Estimates, from a fitted model

For each compound: ML-estimated forbidden gap [electron-volts]; ML-estimated bulk modulus [GPa]; ML-estimated volume per atom [Å³]; ML-estimated Debye temperature [K]; ML-estimated highest zone-centre phonon frequency [cm⁻¹]
Ce2SeS2 1.67 68 25.9 260 249
Ce0.81La0.19O1.9 3.21 186 13.84 441 535
Eu2Zn2CO7 3.27 131 11.96 384 1110
Ba0.02Ca0.98S 4.51 63 23.3 428 253
Ga0.74Sb1.26Se0.3 0.60 42.2 28.6 230 240
Na0.8Ag0.2SbO3 2.98 108 13.00 434 810
LiB14Se 2.45 152 8.58 1019 1131
calcium gadolinium titanium oxide (CaGd2TiO6) 3.94 146 12.81 460 705
NdAg3Br1.5Cl4.5 3.14 31.5 25.1 148 249
K2Zn3Se3.6O0.4 2.91 32.4 24.6 216 396
Mg0.12Fe0.88GeN2 1.98 175 11.57 554 786
zinc chromium indium selenide (ZnCr1.94In0.06Se4) 1.29 76 20.9 272 299
zinc antimonide (ZnSb2) 0.62 44.8 29.6 233 208
Yb0.8Eu1.2CCl2 0.98 36.2 23.4 207 587
RbPbCO3F 4.30 37.1 17.00 232 1370
ScCrTeO6 2.85 180 11.12 591 770